# Estimates from a network trained on simulations

* rhombohedral Au2Cr3Co3 (R-3m, rhombohedral): ML-DFT-r2SCAN cohesive energy (E_coh) 3.79 eV per atom
* triclinic Ga3Sb4 (P-1, triclinic): ML-r²SCAN+rVV10 cohesive energy (E_coh) 2.96 eV per atom
* monoclinic Cu35Sb5Ru4Pb8C28 (P2, monoclinic): ML-DFT-r2SCAN cohesive energy (E_coh) 4.92 eV per atom
* monoclinic C6H6ClAs5 (P2_1, monoclinic): ML-r²SCAN+rVV10 cohesive energy (E_coh) 4.24 eV per atom
* monoclinic CdMgAgTlSe4 (Pc, monoclinic): ML-r²SCAN+rVV10 cohesive energy (E_coh) 3.04 eV per atom
* monoclinic Cl2PtI7 (Cc, monoclinic): ML-r²SCAN+rVV10 cohesive energy (E_coh) 2.10 eV per atom
* rhombohedral Nb4PC2 (R-3m, rhombohedral): ML-DFT-r2SCAN cohesive energy (E_coh) 7.07 eV per atom
* La2Co2Ga2C (C2/m): ML-DFT-r2SCAN cohesive energy (E_coh) 4.83 eV per atom
* tetragonal CuZn2O2Br2 (I4/mmm, tetragonal): ML-DFT-r2SCAN cohesive energy (E_coh) 3.22 eV per atom
* trigonal Mo3Sc2ZnN6 (P3m1, trigonal): ML-r²SCAN+rVV10 cohesive energy (E_coh) 5.90 eV per atom
* monoclinic (NH4)2C4N12 (C2/m, monoclinic): ML-r²SCAN+rVV10 cohesive energy (E_coh) 4.38 eV per atom
* monoclinic Y4P2TeSe (P2/m, monoclinic): ML-r²SCAN+rVV10 cohesive energy (E_coh) 5.61 eV per atom
* rhombohedral Ir3CeRb2O12 (R-3m, rhombohedral): ML-DFT-r2SCAN cohesive energy (E_coh) 4.84 eV per atom
* orthorhombic Ga6In2Mg9Ca11B6 (Amm2, orthorhombic): ML-r²SCAN+rVV10 cohesive energy (E_coh) 3.26 eV per atom
* monoclinic Zn3Ag2Sr2 (C2/m, monoclinic): ML-DFT-r2SCAN cohesive energy (E_coh) 2.16 eV per atom
* Mn4Nb2V3Ge3 (I-42m): ML-DFT-r2SCAN cohesive energy (E_coh) 4.60 eV per atom
* cubic AgNb (Fd-3m, cubic): ML-DFT-r2SCAN cohesive energy (E_coh) 4.40 eV per atom
* cubic Sr3Ca6In5Si15Pd9 (P2_13, cubic): ML-DFT-r2SCAN cohesive energy (E_coh) 4.24 eV per atom
* Ca2LaRu (Pnma): ML-DFT-r2SCAN cohesive energy (E_coh) 3.75 eV per atom
* Cs3Mn2Se4 (Cmcm): ML-r²SCAN+rVV10 cohesive energy (E_coh) 3.45 eV per atom
* orthorhombic Pt6Cd3Zn8VS16 (Pmmm, orthorhombic): ML-r²SCAN+rVV10 cohesive energy (E_coh) 3.87 eV per atom
* tetragonal V5Po8 (I4/mmm, tetragonal): ML-r²SCAN+rVV10 cohesive energy (E_coh) 3.56 eV per atom
* Ca6Mg3Bi2As2P6 (C2): ML-DFT-r2SCAN cohesive energy (E_coh) 3.60 eV per atom
* cubic Nb3NaO8 (I-43d, cubic): ML-DFT-r2SCAN cohesive energy (E_coh) 6.41 eV per atom
* cubic Ag2Ni6Gd3 (Im-3m, cubic): ML-DFT-r2SCAN cohesive energy (E_coh) 4.43 eV per atom
* Hf3PtZn2 (P4/mmm): ML-DFT-r2SCAN cohesive energy (E_coh) 5.10 eV per atom
* tetragonal CoInZn18Nb2Ta2 (P4/mmm, tetragonal): ML-DFT-r2SCAN cohesive energy (E_coh) 2.69 eV per atom
* orthorhombic Co2CaGeC (Cmcm, orthorhombic): ML-DFT-r2SCAN cohesive energy (E_coh) 4.83 eV per atom
* monoclinic Rh3Pt12Ga5Zn3Sc2Hf3 (C2/c, monoclinic): ML-DFT-r2SCAN cohesive energy (E_coh) 5.60 eV per atom
* monoclinic MoTeCl3Se2F3 (Cm, monoclinic): ML-r²SCAN+rVV10 cohesive energy (E_coh) 3.46 eV per atom
* orthorhombic Pt2Pd3Sr (Cmmm, orthorhombic): ML-DFT-r2SCAN cohesive energy (E_coh) 4.77 eV per atom
* hexagonal Fe2La2S (P6_3/mmc, hexagonal): ML-DFT-r2SCAN cohesive energy (E_coh) 4.81 eV per atom